Learned estimates of DFT results (not calculations):

crystal & space group & theory & remark & highest zone-center phonon [cm⁻¹] \\
\hline
Ag$_2$CrH$_{12}$N$_4$O$_4$ & P$\bar{4}$2$_1$c & ML-r²SCAN+rVV10 & without LO-TO splitting & 3536 \\
Pt3Ge2 & Pnma & ML-DFT-r2SCAN & without LO-TO splitting & 243 \\
F$_6$GeRh & P$\bar{1}$ & ML-DFT-r2SCAN & without LO-TO splitting & 646 \\
O$_3$TlV & Pnma & ML-r²SCAN+U & without LO-TO splitting & 989 \\